# Surrogate-model predictions for real and hypothetical materials

melt-quenched amorphous In$_{21.5}$Ga$_{8.8}$Zr$_{8.1}$O$_{61.6}$ by ML-r²SCAN+rVV10 (remark: a learned potential made the glass) → Young's modulus of elasticity 113 GPa
melt-quenched amorphous Y$_{17.8}$Nb$_{15.8}$O$_{66.3}$ by ML-r²SCAN+rVV10 (remark: a learned potential made the glass) → Young's modulus of elasticity 100 GPa